# Output of a DFT surrogate for possibly hypothetical materials (not calculations)

formula  symmetry  case  theory  formation energy of a close antisite pair [eV]
C<sub>20</sub>H<sub>18</sub>OS  No. 4  one carbon and one hydrogen atom with their lattice sites swapped, charge: 0  ML-r2SCAN  0.9